Estimated by a model fitted to DFT

bixbyite In2O3 (Ia-3), Be on In's site next to Be on In's site; ML-estimated HSE06; binding energy (positive if they attract) (Be_In(-1) + Be_In(-1) → Be_In–Be_In(-2)) -0.27 eV
GaP, W_Ga–Na_Ga; ML-HSE06; binding energy (positive if they attract) (Na_Ga(-2) + W_Ga(0) → Na_Ga–W_Ga(-2)) 0.24 eV
zinc-blende SiGe (F-43m), Bi on Si's site next to interstitial Li, an ordered alloy; ML-predicted HSE06; binding energy (positive if they attract) (between neutral defects) 0.69 eV
monoclinic InGaZnO₄ (P2/m), V_Zn–Lu_Zn, chemically ordered alloy; estimated HSE06; binding energy (positive if they attract) (Lu_Zn(+1) + v_Zn(0) → Lu_Zn–v_Zn(+1)) 0.42 eV